Estimates for ideal, clean interfaces

## orthorhombic CuTe(001)/orthorhombic TiGe2(001)
estimated r2SCAN+rVV10 results
work of separation: 0.64 J/m²

## TiO2(110) [P42/mnm]/rhombohedral Sr2NBr(0001)
estimated r2SCAN+rVV10 results
work of separation: 0.6 J/m²

## Pm-3m YbPd(110) on F-43m SiC(110)
estimated r2SCAN+rVV10 results
remark: this method failed a lab check: work of separation
work of separation: 2.48 J/m²

## Fm-3m NaI(100) on R-3m RbHoO2(0001)
estimated r2SCAN+rVV10 results
work of separation: 0.17 J/m²

## Rh(001) on MoSi2(110) (molybdenum disilicide structure)
estimated r2SCAN+rVV10 results
remark: this method has passed no lab check, and failed one on pairs that react
work of separation: 5.12 J/m²

## Cmcm HfTe5(010) on P63mc CdS(10-10)
estimated r2SCAN+rVV10 results
remark: this method failed a lab check: work of separation
work of separation: 0.27 J/m²

## rhombohedral PdCoO2(01-15)/hexagonal BaAgSb(0001)
estimated r2SCAN+rVV10 results
remark: this method failed a lab check: work of separation
work of separation: 1.44 J/m²

## Mg(0001) on PtCoO2(11−20) (delafossite structure)
estimated r2SCAN+rVV10 results
remark: this method has passed no lab check, and failed one on pairs that react
work of separation: 2.76 J/m²

## simple cubic Po(100)/cubic SrTiO3(110)
estimated r2SCAN+rVV10 results
remark: this method failed a lab check: work of separation
work of separation: 0.5 J/m²

## orthorhombic Cu3Ge(001)/cubic LuRh2(100)
estimated r2SCAN+rVV10 results
work of separation: 3.11 J/m²

## orthorhombic perovskite GdGaO3(100)/cubic RuS2(100)
estimated r2SCAN+rVV10 results
work of separation: 1.08 J/m²

## cubic YMg(110)/hexagonal LaCu2(10-11)
estimated r2SCAN+rVV10 results
work of separation: 2.1 J/m²

## tetragonal Sn(110)/orthorhombic KAuO2(010)
estimated r2SCAN+rVV10 results
remark: this method failed a lab check: work of separation
work of separation: 0.3 J/m²

## hexagonal PbI2(0001) [4H polytype]/cubic C(111)
estimated r2SCAN+rVV10 results
work of separation: 0.58 J/m²

## CrSi2-type TaGe2(10-11)/hexagonal Zr(10-10)
estimated r2SCAN+rVV10 results
work of separation: 3.81 J/m²

## P63/mmc Sm(0001) on P-3m1 Ho2O2Se(0001)
estimated r2SCAN+rVV10 results
remark: this method failed a lab check: work of separation
work of separation: 2.24 J/m²

## tetragonal Sr2ZnN2(001)/cubic perovskite KTaO3(110)
estimated r2SCAN+rVV10 results
work of separation: 0.88 J/m²

## tetragonal Sr2ZnN2(001)/rhombohedral RbTmS2(0001)
estimated r2SCAN+rVV10 results
work of separation: 0.24 J/m²

## tetragonal Hf2Ge(112)/hexagonal Nd(0001)
estimated r2SCAN+rVV10 results
work of separation: 2.63 J/m²

## P-6m2 TaN(10-10) on R-3c AlF3(0001)
estimated r2SCAN+rVV10 results
remark: this method failed a lab check: work of separation
work of separation: 0.76 J/m²

## hexagonal Ti2AlC(0001)/orthorhombic La2TiO5(100)
estimated r2SCAN+rVV10 results
remark: this method failed a lab check: work of separation
work of separation: 2.52 J/m²

## fcc Cu(100)/trigonal CaMg2Bi2(0001)
estimated r2SCAN+rVV10 results
remark: this method failed a lab check: work of separation
work of separation: 1.53 J/m²

## face-centered cubic Al(111)/hexagonal LiO(10-10)
estimated r2SCAN+rVV10 results
remark: this method failed a lab check: work of separation
work of separation: 0.81 J/m²

## Pt(111) on a Sr-terminated SrZrO3(101) (orthorhombic perovskite type) substrate
estimated r2SCAN+rVV10 results
remark: this method failed a lab check: a work of adhesion's change between two substrates
work of separation: 1.22 J/m²

## monoclinic Y2GeO5(10-1)/cubic Li2AgSb(100)
estimated r2SCAN+rVV10 results
work of separation: 1.28 J/m²

## Bi(0001) on a ScN(001) (rock salt type) substrate
estimated r2SCAN+rVV10 results
remark: this method failed its lab check
work of separation: 0.49 J/m²

## Im-3m Ta(110) on P63/mmc V2AlC(10-10)
estimated r2SCAN+rVV10 results
work of separation: 3.63 J/m²

## Pnnm CuSe2(010) on Pm-3m BaZrO3(110)
estimated r2SCAN+rVV10 results
remark: this method failed a lab check: work of separation
work of separation: 0.48 J/m²

## cubic ZrMo2(111)/tetragonal NiF2(101)
estimated r2SCAN+rVV10 results
remark: this method failed a lab check: work of separation
work of separation: 1.71 J/m²

## monoclinic As2Te3(100)/cubic CaSe(100)
estimated r2SCAN+rVV10 results
work of separation: 0.27 J/m²

## pyrite CuS2(110)/tetragonal Ba2Nb5O9(001)
estimated r2SCAN+rVV10 results
work of separation: 1.6 J/m²

## cubic Ge(110)/orthorhombic Ba3P4(010)
estimated r2SCAN+rVV10 results
work of separation: 1.14 J/m²